# Output of a DFT surrogate (not calculations)

MgCd2O3 (Imm2, #44), T = 300 K; ML-DFT (r2SCAN); ρc_v: 2.3 MJ/(m³ K)
K2Y2Ge2Se3S3 (Pm), at 300 K; ML-r2SCAN+rVV10; ρc_v: 1.5 MJ/(m³ K)
NiK2O2 (I4/mmm, #139), T = 300 K; ML-DFT (r2SCAN); ρc_v: 1.8 MJ/(m³ K)
BaAsThO6 (P-31c, #163), T = 300 K; ML-DFT (r2SCAN); ρc_v: 2.0 MJ/(m³ K)
AgLuBaTe3 (Cmcm, #63), T = 300 K; ML-r2SCAN+rVV10; ρc_v: 1.3 MJ/(m³ K)
AlO2 (P-3m1, #164), T = 300 K; ML-r2SCAN+U+rVV10; ρc_v: 2.9 MJ/(m³ K)
CaMgZnAsN (P1), at 300 K; ML-DFT (r2SCAN); ρc_v: 2.1 MJ/(m³ K)
Be2HfKF10 (P312, #149), T = 300 K; ML-DFT (r2SCAN); ρc_v: 2.2 MJ/(m³ K)
Al2Be5S8 (Pbcm, #57), T = 300 K; ML-DFT (r2SCAN); ρc_v: 1.9 MJ/(m³ K)
Cs2Rb3Zn3Cd2As5 (P21/m), at 300 K; ML-r2SCAN+rVV10; ρc_v: 1.3 MJ/(m³ K)
Ti3NiZnBeO9 (P3, #143), T = 300 K; ML-r2SCAN+U; ρc_v: 3.0 MJ/(m³ K)
Ni2CdMg14Pr2O20 (P4/mmm, #123), T = 300 K; ML-r2SCAN+U; ρc_v: 3.1 MJ/(m³ K)
LaVO3 (P-1), at 300 K; ML-r2SCAN+U; ρc_v: 2.6 MJ/(m³ K)
K2PdS8O26 (P-1), at 300 K; ML-DFT (r2SCAN); ρc_v: 1.8 MJ/(m³ K)
CrPSe2S2 (C2/m, #12), T = 300 K; ML-r2SCAN+rVV10; ρc_v: 1.7 MJ/(m³ K)
IrNd6O12 (R-3, #148), T = 300 K; ML-DFT (r2SCAN); ρc_v: 2.3 MJ/(m³ K)
MnRa3O5 (I4/mcm, #140), T = 300 K; ML-r2SCAN+rVV10; ρc_v: 2.0 MJ/(m³ K)
HgBaO2 (R-3m, #166), T = 300 K; ML-DFT (r2SCAN); ρc_v: 1.5 MJ/(m³ K)
W2CoK2O8 (P-1, #2), T = 300 K; ML-r2SCAN+U; ρc_v: 2.2 MJ/(m³ K)
Zn2Si2SbP3 (C2, #5), T = 300 K; ML-DFT (r2SCAN); ρc_v: 1.7 MJ/(m³ K)
InAl3Mg5B2O14 (P21/c, #14), T = 300 K; ML-DFT (r2SCAN); ρc_v: 2.9 MJ/(m³ K)
silicon monoselenide (SiSe) (Cmc21, #36), T = 300 K; ML-r2SCAN+rVV10; ρc_v: 1.5 MJ/(m³ K)
Zr2Ac2O7 (P1, #1), T = 300 K; ML-DFT (r2SCAN); ρc_v: 2.3 MJ/(m³ K)
Ag3CaSr2As3Se6S3 (P-1, #2), T = 300 K; ML-DFT (r2SCAN); ρc_v: 1.6 MJ/(m³ K)
Cu5NdBa2S6 (C2/m, #12), T = 300 K; ML-DFT (r2SCAN); ρc_v: 1.9 MJ/(m³ K)
TbNaSe2 (R-3m, #166), T = 300 K; ML-DFT (r2SCAN); ρc_v: 1.6 MJ/(m³ K)
ZnSrGe2Se6 (Cc, #9), T = 300 K; ML-r2SCAN+rVV10; ρc_v: 1.4 MJ/(m³ K)
Bi4MgTe7 (P-3m1), at 300 K; ML-r2SCAN+rVV10; ρc_v: 1.2 MJ/(m³ K)
BaInBO3F2 (P-62c, #190), T = 300 K; ML-DFT (r2SCAN); ρc_v: 2.3 MJ/(m³ K)
LiSc2OsO6 (C2/m), at 300 K; ML-DFT (r2SCAN); ρc_v: 2.9 MJ/(m³ K)
ZrNi2O4 (Fd-3m, #227), T = 300 K; ML-r2SCAN+U; ρc_v: 2.9 MJ/(m³ K)
La3Nb2InCoO13 (Cmm2), at 300 K; ML-DFT (r2SCAN); ρc_v: 2.5 MJ/(m³ K)